Machine-learning estimates, not calculations

| formula | theory | work of separation [J m⁻²] |
|---|---|---|
| Pt3Si (11-1) covered by In (110) | ML-r²SCAN+rVV10 | 2.46 |